Ba/CdSe(0001) metal-semiconductor junction / ML-r2SCAN meta-GGA / interface energy -4.14 J/m²
ZrNi2Ga/H-terminated diamond(001) metal-semiconductor junction / ML-r2SCAN meta-GGA / interface energy 1.60 J/m²
Ti2Ga3/Ge(001) metal-semiconductor junction / ML-r2SCAN meta-GGA / interface energy 0.83 J/m²
LaRh2/In2AsP(001) metal-semiconductor junction / ML-r2SCAN meta-GGA / interface energy -0.45 J/m²
Os/InGaAs2(110) metal-semiconductor junction / ML-r2SCAN meta-GGA / interface energy 1.75 J/m²
HfOs/ZnO(10-10) metal-semiconductor junction / ML-r2SCAN meta-GGA / interface energy -1.11 J/m²
Nb3Ga2 on c-BN(001) / ML-r2SCAN meta-GGA / interface energy 4.30 J/m²
V3Sn/Si(110) metal-semiconductor junction, with Mg segregation / ML-r2SCAN meta-GGA / interface energy 0.36 J/m²
CrB on ZnS(110) / ML-r2SCAN meta-GGA / interface energy 2.34 J/m²
Hf2Cu/diamond(111) metal-semiconductor junction / ML-r2SCAN meta-GGA / interface energy 2.24 J/m²
Zr/AlGaSb2(001) metal-semiconductor junction / ML-r2SCAN meta-GGA / interface energy -0.66 J/m²
PdSn on c-BN(110) / ML-r2SCAN meta-GGA / interface energy 3.85 J/m²